Estimated by a model fitted to DFT

Formula; Symmetry; System; Method; Remark; Transition level for +3/+2 relative to the VBM [eV]
beta-Si3N4; P63/m; one Be atom in place of a host Si atom adjacent to the C-on-N substitution; ML-HSE06; shallow levels aren't counted; 0.47